Output of a DFT surrogate for materials that may not exist (not first-principles results)

ML-r2SCAN run on LaAu2 (I41/amd), (101) surface finished: E_surf = 0.9 J m-2